Estimated by a model fitted to DFT

compound; system; functional; result
zinc-blende GaAs; nearest-neighbor pair of scandium substituting for gallium and indium substituting for gallium; ML-HSE06; charge-conserving binding energy for In_Ga(0) + Sc_Ga(0) → In_Ga–Sc_Ga(0) -0.01 eV
polar orthorhombic HfO2; Nb at a Hf site beside Mo on the Hf site; surrogate HSE06; binding energy associated with Mo_Hf(-4) + Nb_Hf(-1) → Mo_Hf–Nb_Hf(-5) -0.13 eV